Output of a DFT surrogate for known or invented materials (not simulated directly).

According to ML-HSE06+SOC, the Al0.5In0.5P/In0.4375Ga0.5625As0.125P0.875 heterojunction, strained to Si0.75Ge0.25 (001) (remark: this method failed a lab check) has a valence band offset (first layer relative to the second layer) of -0.37 eV. At the ML-r2SCAN level, ErZrTaO6 (space group Pna21) shows a high-frequency dielectric constant of 4.60. At the ML-r²SCAN with HSE06 band edges level, ZrIr2/AlN(000-1) (remark: this method failed a lab check) shows an n-type Schottky barrier height of 1.74 eV. At the ML-r2SCAN level, RbMgAsO4 (space group P63) (remark: without LO-TO splitting) shows a highest phonon wavenumber at q = 0 (without LO–TO splitting) of 926 cm^-1. At the ML-r²SCAN+U on a learned potential's paths level, migration of the La vacancy in La12Zn2Ge3Mo11O44 (space group P1) (ion charge: 2, path: the easiest) shows a diffusion energy barrier of 2.82 eV. According to ML-r2SCAN, BaMg8Hg7O16 (space group C2/m) (temperature: 300 K) has a lattice thermal conductivity κl in the absence of isotopic disorder of 6.5 W m⁻¹ K⁻¹. At the ML-r2SCAN level, MoRh2Ag (space group P21/m) shows an enthalpy of formation of -0.05 eV/atom. At the ML-r²SCAN+U level, SrLa3Hf18Au6O44 (space group P21) (remark: without LO-TO splitting) shows a highest phonon wavenumber at q = 0 (without LO–TO splitting) of 801 cm^-1. According to ML-HSE06, ReNb5O12(SO4)4 (space group P-1) has an estimated VBM–CBM gap of 3.06 eV. At the ML-r²SCAN+rVV10 level, WSF4 (space group I4) shows a bulk elastic modulus of 16.0 GPa. According to ML-HSE06, PuTl3Cr2Cd2Cl12 (space group P-3m1) has an estimated VBM–CBM gap of 2.07 eV. According to ML-r2SCAN, Mo2C/AlGaSb2(001) has an interfacial energy per unit area (γ_int) of 1.45 J/m². According to an ML model of the study of adsorption in HSE06+D4 (starting from r²SCAN's structures), a (0 2 1)-oriented surface of CoNi3Pd4 (space group C2/m) has a N* adsorption energy ΔE_ads (hybrid DFT, HSE06+D4) of 0.00 eV. According to ML-r2SCAN, a (1 1 1)-oriented surface of Sc5Sn2C2Se2 (space group P1) has a surface energy per unit area of 0.82 J/m². At the ML-r2SCAN level, La2V3Si4 (space group P41212) shows a shear modulus of 76 GPa. At the ML-HSE06 level, I on Te's site in Bi2Te2Se (space group R-3m) (remark: further charges may be stable) shows a (+/0) thermodynamic transition level above the valence band edge of 0.73 eV. According to ML-r²SCAN+rVV10, non-crystalline Ge0.19Te0.71Se0.1 (remark: a learned potential made the glass) has a dens. of 5.32 g/cm^3. At the ML-r2SCAN level, non-crystalline Ta0.14Ag0.11Si0.26S0.49 (remark: a learned potential made the glass) shows a DC dielectric constant of 11.8. At the ML-r2SCAN level, HfNb on amorphous Al2O3 with 4.5 O/nm² between them (remark: a learned potential made the glass; this method failed a lab check) shows an effective metal work function of 3.73 eV. According to ML-r²SCAN+rVV10, rhombohedral RbLuS2(10-14)/cubic RuSi(110) (remark: this method failed a lab check) has an interfacial work of separation of 1.07 J/m². At the ML-r²SCAN+rVV10 level, a (1 1 0)-oriented surface of Dy2Cu5NiSn2 (space group Cc) shows a workfunction of 3.73 eV. According to ML-r²SCAN+rVV10, orthorhombic Ca2SiO4(100)/tetragonal BaAu2O4(110) (remark: this method failed a lab check) has an interfacial work of separation of 1.53 J/m². At the ML-r2SCAN level, the Ti–Ba antisite pair in Ba6TiO8 (space group Fm-3m) (charge: 0) shows a defect formation energy E_form of a closely spaced antisite pair of 2.71 eV. At the ML-r2SCAN level, Ta7Pu2As (space group Pmm2) shows a bulk elastic modulus of 148 GPa. According to ML-r2SCAN, V6AuBi (space group Pm-3) has a Drude plasma frequency of 1.45 eV. At the ML-r²SCAN+rVV10 with HSE06 band edges level, a film of orthorhombic NbB(010) on orthorhombic InVO4(001) (remark: this method failed a lab check) shows an n-type Schottky barrier height of 0.72 eV. At the ML-r²SCAN with hybrid band edges level, the a-Be0.7Si0.3O1.3–4H-SiC interface (remark: a learned potential made the glass; this method failed a lab check) shows a conduction band offset (insulator relative to the semiconductor) of 2.29 eV. At the ML-r²SCAN, quasi-harmonic to first order level, FeAlCO (space group P63mc) shows an average linear CTE at room temperature (r2SCAN) of 4.9 ppm/K. At the ML-r2SCAN level, a (1 0 0)-oriented surface of ZrAsN3 (space group C2/c) shows a surface energy per unit area of 1.05 J/m². According to ML-r²SCAN+rVV10, amorphous Si41Pt28Zr21B10 oxynitride with 24% N (remark: a learned potential made the glass) has a formation energy per atom (E_form) of -2.36 eV/atom. According to ML-r2SCAN, MgRhSi (space group F-43m) has a shear modulus of 36.0 GPa. At the ML-r2SCAN level, amorphous Sb40La28Sc19Ti13 oxide (remark: a learned potential made the glass) shows an estimated band gap Eg including band-tail states of 3.33 eV.